Approximate values from a learned model.

Calculations on tetragonal GaIrSc2Ca in P4/mmm with ML-r2SCAN yield an rms band velocity at the Fermi level of 4.0 ×10⁵ m/s.
With ML-r²SCAN+rVV10, we obtain for F-43m BN(110) on F-43m HfPdSn(110) a potential step due to the interface dipole of 0.6 eV.
Calculations on orthorhombic Au4CdCs2S4 in Ibam with ML-r²SCAN shifted to the HSE06 gap yield a refractive index extrapolated to infinite wavelength of 2.3.
With ML-r2SCAN, we obtain for monoclinic NiLiP in C2/m an E of 114 GPa.